Machine-learning estimates, not calculations

According to estimated r²SCAN+rVV10, hexagonal Ho(0001) on top of cubic LaMg<sub>2</sub>(100) has an interfacial work of separation of 2.08 J/m2.
According to estimated r²SCAN+rVV10, hexagonal Zr(0001) on top of cubic YZn(111) has an interfacial work of separation of 2.76 J/m2.
According to estimated r²SCAN+rVV10, I41md TaP(001) on I4/m Ti4O5(001) has an interfacial work of separation of 3.07 J/m2.
At the estimated r²SCAN+rVV10 level, Pbcn V2C(110) on Im-3m Fe(110) shows an interfacial work of separation of 4.73 J/m2.
According to estimated r²SCAN+rVV10, Pm-3n V3Si(110) on P63/m Nb3S4(10-10) has an interfacial work of separation of 3.28 J/m2.
At the estimated r²SCAN+rVV10 level, hexagonal Er(10-10) on top of TiO<sub>2</sub>(101) [I4<sub>1</sub>/amd] (remark: this method failed a lab check: work of separation) shows an interfacial work of separation of 2.98 J/m2.
According to estimated r²SCAN+rVV10, cubic Pd(110) on top of cubic Xe(111) (remark: this method failed a lab check: work of separation) has an interfacial work of separation of 0.34 J/m2.
At the estimated r²SCAN+rVV10 level, Au(111) on B-ended AlB2(0001) (aluminium diboride structure) (remark: this method has passed no lab check, and failed one on pairs that react) shows an interfacial work of separation of 2.09 J/m2.
According to estimated r²SCAN+rVV10, cubic RbAu(110) on top of cubic PbTiO<sub>3</sub>(100) has an interfacial work of separation of 0.75 J/m2.
According to estimated r²SCAN+rVV10, an Y(0001) coating on rhombohedral trifluoride-structured AlF<sub>3</sub>(11−20) (remark: this method failed a lab check: a work of adhesion's change between two substrates) has an interfacial work of separation of 1.09 J/m2.
According to estimated r²SCAN+rVV10, cubic NdHg(110) on top of hexagonal LaGa<sub>2</sub>(0001) has an interfacial work of separation of 2.09 J/m2.
At the estimated r²SCAN+rVV10 level, P63/mmc LiO(10-10) on P21/c Ba2TiO4(001) shows an interfacial work of separation of 1.04 J/m2.
At the estimated r²SCAN+rVV10 level, hexagonal Zr<sub>5</sub>Si<sub>3</sub>(10-10) on top of tetragonal ZnSnP<sub>2</sub>(110) (remark: this method failed a lab check: work of separation) shows an interfacial work of separation of 2.76 J/m2.
At the estimated r²SCAN+rVV10 level, tetragonal TiGa<sub>3</sub>(101) on top of orthorhombic Hf<sub>3</sub>AlN(001) shows an interfacial work of separation of 2.93 J/m2.
According to estimated r²SCAN+rVV10, hexagonal Hf<sub>3</sub>Al<sub>3</sub>C<sub>5</sub>(0001) on top of tetragonal BaTe<sub>2</sub>(100) (remark: this method failed a lab check: work of separation) has an interfacial work of separation of 1.96 J/m2.
At the estimated r²SCAN+rVV10 level, tetragonal Zr<sub>2</sub>Si(001) on top of tetragonal LaOCl(001) (remark: this method failed a lab check: work of separation) shows an interfacial work of separation of 0.96 J/m2.
At the estimated r²SCAN+rVV10 level, Pm-3m CuAu3(100) on I4/mmm Sr2TiO4(001) (remark: this method failed a lab check: work of separation) shows an interfacial work of separation of 1.02 J/m2.
According to estimated r²SCAN+rVV10, P63/mmc AuSn(10-11) on Cmcm VB(010) has an interfacial work of separation of 3.15 J/m2.
According to estimated r²SCAN+rVV10, tetragonal NbP(001) on top of cubic MgSe<sub>2</sub>(100) (remark: this method failed a lab check: work of separation) has an interfacial work of separation of 3.04 J/m2.
At the estimated r²SCAN+rVV10 level, tetragonal NbIr(100) on top of rhombohedral Sr<sub>2</sub>NBr(10-14) (remark: this method failed a lab check: work of separation) shows an interfacial work of separation of 2.05 J/m2.
At the estimated r²SCAN+rVV10 level, orthorhombic V<sub>3</sub>B<sub>4</sub>(001) on top of hexagonal Si<sub>3</sub>N<sub>4</sub>(10-10) (remark: this method failed a lab check: work of separation) shows an interfacial work of separation of 3.54 J/m2.
According to estimated r²SCAN+rVV10, cubic ScAl<sub>3</sub>(100) on top of orthorhombic FeSe<sub>2</sub>(101) (remark: this method failed a lab check: work of separation) has an interfacial work of separation of 2.1 J/m2.
According to estimated r²SCAN+rVV10, P6/mmm MgB2(10-11) on R-3m KNdTe2(0001) (remark: this method failed a lab check: work of separation) has an interfacial work of separation of 0.34 J/m2.
At the estimated r²SCAN+rVV10 level, Pb(001) on La2SiO5(−101) (X1 oxyorthosilicate structure) (remark: this method failed a lab check: a work of adhesion's change between two substrates) shows an interfacial work of separation of 0.43 J/m2.